- monolayer Bi2Te3 on Ni(100): ML-r2SCAN+rVV10 with HSE06 band edges (remark: this method failed a lab check) electron barrier -0.61 eV
- orthorhombic As1 Na1 Zn1 (Pnma, orthorhombic), O-on-As substitution: ML-HSE06 hybrid DFT (remark: further charges may be stable) transition level above valence band (+1/0) 0.67 eV
- AgNbO3–Bi0.5Y0.5ScO3 heterointerface grown on LSAT(001): an ML model of a dielectric-dependent hybrid+SOC (remark: this method failed a lab check) electron barrier from the first layer into the second 2.20 eV
- hexagonal zinc aluminate (P6322, hexagonal), (10-11) face, from the bulk band edges: ML-r2SCAN meta-GGA ionization potential 6.71 eV
- hexagonal C3 Ga1 Hf2 W2 (P63/mmc, hexagonal): ML-r2SCAN meta-GGA shear modulus 150 GPa
- Cu2AsO5 (P-3m1): ML-r2SCAN meta-GGA predicted band gap 0.00 eV
- amorphous Ta11W12S44Mg33: ML-r2SCAN+rVV10 (remark: a learned potential made the glass) formation energy -1.02 eV/atom
- Al0.1875Ga0.8125As0.625P0.375/In0.5Ga0.5As0.1875P0.8125 on GaAs(110): ML-HSE06+SOC (remark: this method failed a lab check) hole barrier from the first layer into the second 0.08 eV
- amorphous Sn85Zn9Ca6 oxide: ML-r2SCAN meta-GGA (remark: a learned potential made the glass) static dielectric constant 14.5
- monoclinic Fe3 La1 O12 Pt3 (Pc, monoclinic): ML-r2SCAN meta-GGA electronic permittivity by r2SCAN 8.6
- amorphous ScPrO3 on GaN: ML-r2SCAN with hybrid band edges (remark: a learned potential made the glass; this method failed a lab check; 4f levels left out) electron barrier 1.61 eV
- orthorhombic N4 Sn1 Ti1 Zn2 (Pmn21, orthorhombic), Ti vacancy: ML-r2SCAN with HSE06 band edges (remark: further charges may be stable) transition level above valence band (0/-1) 2.25 eV
- amorphous SiO2/HfO2 interface modified by an oxide layer of 75 at.% Cs and 25 at.% Ta on a cation basis: ML-r2SCAN meta-GGA (remark: a learned potential made the glass; this method failed a lab check; the HfO2 is largely crystalline) threshold shift -1.679 V
- YCr2Sn2 (P4/nmm): ML-r2SCAN meta-GGA bulk modulus 75 GPa
- monoclinic Bi1 Fe3 P9 Sb4 Ta3 (P2, monoclinic): ML-r2SCAN meta-GGA formation energy -0.33 eV/atom
- amorphous Se60S32Si8: ML-HSE06 hybrid DFT (remark: a learned potential made the glass) predicted gap without tail states 2.60 eV